Within ML-r²SCAN, Ta3Ti7Ga2N12 (tantalum titanium gallium nitride) (space group Cm) is found to have a mean linear thermal expansion at 300 K of 7.7 ppm/K.
NaO4 (sodium oxide) (space group Immm) was studied in ML-r2SCAN+rVV10, quasi-harmonic to first order, where its mean linear thermal expansion at 300 K by r2SCAN equals 37.0 10⁻⁶/K.
Ca4Mg3HgSe2S6 (space group P-1) was studied in ML-r²SCAN, where its mean linear thermal expansion at 300 K equals 15.4 ppm/K.
Al10C3N9 (space group Cmmm) was studied in ML-r²SCAN, where its mean linear thermal expansion at 300 K equals 3.9 ppm/K.
Within ML-r²SCAN, tungsten carbide (space group Fd-3m) is found to have a mean linear thermal expansion at 300 K of 4.1 ppm/K.
Within ML-r²SCAN, SrMgSi2P4 (space group I-4) is found to have a mean linear thermal expansion at 300 K of 8.2 ppm/K.
Within ML-r²SCAN, VGa2Rh (space group Pnma) is found to have a mean linear thermal expansion at 300 K of 11.5 ppm/K.
CeRuB4 (cerium ruthenium boride) (space group P4/mmm) was studied in ML-r2SCAN, quasi-harmonic to first order, where its mean linear thermal expansion at 300 K by r2SCAN equals 6.0 10⁻⁶/K.
Within ML-r²SCAN, intermetallic VIr (space group Pm-3m) is found to have a mean linear thermal expansion at 300 K of 7.7 ppm/K.
Sc5In3W2N8 (scandium indium tungsten nitride) (space group I4/mmm) was studied in ML-r²SCAN, where its mean linear thermal expansion at 300 K equals 9.2 ppm/K.
Zr3SiO8 (space group C2) was studied in ML-r2SCAN, quasi-harmonic to first order, where its mean linear thermal expansion at 300 K by r2SCAN equals 6.7 10⁻⁶/K.
intermetallic Hf4Sc3Mn12Sn (space group Fm-3m) was studied in ML-r2SCAN, quasi-harmonic to first order, where its mean linear thermal expansion at 300 K by r2SCAN equals 11.7 10⁻⁶/K.
Within ML-r2SCAN+rVV10, Mg4InCu8AgSe10 (space group P-1) is found to have a mean linear thermal expansion at 300 K of 14.1 ppm/K.
Within ML-r2SCAN, quasi-harmonic to first order, intermetallic Pr2Ir2Cu (space group Immm) is found to have a mean linear thermal expansion at 300 K by r2SCAN of 10.5 10⁻⁶/K.
Within ML-r²SCAN, intermetallic Zr4Co2In5 (space group P2/m) is found to have a mean linear thermal expansion at 300 K of 10.8 ppm/K.
intermetallic ScNi12 (space group I4/mmm) was studied in ML-r2SCAN, quasi-harmonic to first order, where its mean linear thermal expansion at 300 K by r2SCAN equals 11.5 10⁻⁶/K.
Y2Fe2In (space group Cmmm) was studied in ML-r2SCAN, quasi-harmonic to first order, where its mean linear thermal expansion at 300 K by r2SCAN equals 12.3 10⁻⁶/K.
Within ML-r2SCAN, quasi-harmonic to first order, intermetallic Cu13La3 (space group P4_332) is found to have a mean linear thermal expansion at 300 K by r2SCAN of 16.0 10⁻⁶/K.
Within ML-r2SCAN, quasi-harmonic to first order, Sc3AlSnW4C6 (space group P-6m2) is found to have a mean linear thermal expansion at 300 K by r2SCAN of 6.3 10⁻⁶/K.
BiCo2GaO5 (space group Pca21) was studied in ML-r2SCAN, quasi-harmonic to first order, where its mean linear thermal expansion at 300 K by r2SCAN equals 7.7 10⁻⁶/K.
Within ML-r2SCAN, quasi-harmonic to first order, V3Cr2Mn (space group P4/mmm) is found to have a mean linear thermal expansion at 300 K by r2SCAN of 10.6 10⁻⁶/K.
Within ML-r2SCAN, quasi-harmonic to first order, CoSc2VN4 (cobalt scandium vanadium nitride) (space group C2/m) is found to have a mean linear thermal expansion at 300 K by r2SCAN of 9.4 10⁻⁶/K.
Within ML-r²SCAN, MgZn7P16 (space group Pna21) is found to have a mean linear thermal expansion at 300 K of 6.6 ppm/K.
Within ML-r²SCAN, LiCaP (lithium calcium phosphide) (space group P6_3mc) is found to have a mean linear thermal expansion at 300 K of 17.2 ppm/K.
CaYBiSe4 (calcium yttrium bismuth selenide) (space group P2/m) was studied in ML-r2SCAN, quasi-harmonic to first order, where its mean linear thermal expansion at 300 K by r2SCAN equals 12.3 10⁻⁶/K.
PtTiO4 (space group Pmn21) was studied in ML-r2SCAN, quasi-harmonic to first order, where its mean linear thermal expansion at 300 K by r2SCAN equals 4.6 10⁻⁶/K.
Cr2GeO5 (space group Cc) was studied in ML-r2SCAN+U, where its mean linear thermal expansion at 300 K equals 4.8 ppm/K.
Within ML-r²SCAN, Ho2Pt (space group C2/m) is found to have a mean linear thermal expansion at 300 K of 10.8 ppm/K.
LaZr2Ti3N5 (lanthanum zirconium titanium nitride) (space group Ibca) was studied in ML-r2SCAN, quasi-harmonic to first order, where its mean linear thermal expansion at 300 K by r2SCAN equals 6.9 10⁻⁶/K.
Within ML-r2SCAN+rVV10, K5Li10V3Zn2S20 (space group P-1) is found to have a mean linear thermal expansion at 300 K of 25.5 ppm/K.
intermetallic Al5IrPd (space group Fmm2) was studied in ML-r²SCAN, where its mean linear thermal expansion at 300 K equals 9.8 ppm/K.
Al6Zn5Ga4Ge5N20 (space group P-1) was studied in ML-r2SCAN+rVV10, quasi-harmonic to first order, where its mean linear thermal expansion at 300 K by r2SCAN equals 3.8 10⁻⁶/K.